Estimates for ideal, clean interfaces

Crystal; Method; Remark; Ideal work of separation [J/m^2]
Nb3B4(001) [Immm] deposited on MgSe2(100) [Pa-3]; estimated r²SCAN+rVV10; this method failed a lab check: work of separation; 2.7